Machine-learning estimates for real and hypothetical materials.

ML-r²SCAN+rVV10 run on amorphous HfYAlOx (Hf:Y:Al = 63:25:12) (remark: a learned potential made the glass) finished: mass density (ρ) = 7.85 g cm⁻³